At the ML-r2SCAN+rVV10 with HSE06 band edges level, an orthorhombic Na<sub>2</sub>PtO<sub>2</sub>(001)/tetragonal AlInP<sub>2</sub>(100) [zincblende (110)] stack shows an E<sub>v</sub>(Na<sub>2</sub>PtO<sub>2</sub>) - E<sub>v</sub>(AlInP<sub>2</sub>) of 0.72 eV.
At the ML-r²SCAN level, CaIn2O4 in Fd-3m (at 300 K) shows a lattice thermal conductivity without isotope scattering of 15.0 W/mK.